| Compound | Symmetry | Theory | Worst-axis resistivity scaling figure of merit ρ<sub>0</sub> × λ [×10⁻¹⁶ Ω m²] |
|---|---|---|---|
| tetragonal Al3 Ge1 La2 Ni4 | P-4m2, no. 115 | ML-r2SCAN | 29.4 |
| hexagonal Ni1 Pd5 | P6/mmm, no. 191 | ML-r2SCAN | 9.9 |
| Au4P | Fdd2 | ML-r²SCAN+rVV10 | 30.0 |
| tetragonal Ni2 Pd1 Rh1 | P4/mmm, no. 123 | ML-r2SCAN | 8.6 |
| rhombohedral La8 P1 Sb3 Te4 | R-3m, no. 166 | ML-r²SCAN+rVV10 | 29.4 |
| monoclinic Ho2 In13 Pd6 | C2/m, no. 12 | ML-r2SCAN | 46.8 |
| Sc4Co2TiAl | R-3m | ML-r2SCAN | 34.5 |
| La7ZnCu2 | P63/mmc | ML-r2SCAN | 26.7 |
| hexagonal C6 Ca1 Os6 | P6/mmm, no. 191 | ML-r2SCAN | 26.3 |
| hexagonal Co2 Nb1 Sn1 | P6<sub>3</sub>/mmc, no. 194 | ML-r2SCAN | 42.3 |
| hexagonal Cu1 In1 Mg1 | P-62m, no. 189 | ML-r2SCAN | 14.5 |
| monoclinic Au1 Ni1 Se4 | P2/m, no. 10 | ML-r²SCAN+rVV10 | 59 |
| orthorhombic Ag9 Pd1 Yb2 | Pmmn, no. 59 | ML-r2SCAN | 19.4 |
| tetragonal Mn1 Mo1 Rh6 Sc8 | I4/mmm, no. 139 | ML-r2SCAN | 25.0 |
| hexagonal Ag1 La1 Sn1 | P6<sub>3</sub>mc, no. 186 | ML-r2SCAN | 349 |
| tetragonal Ga2 Ni1 Pt1 Rh4 | P4/mmm, no. 123 | ML-r2SCAN | 16.4 |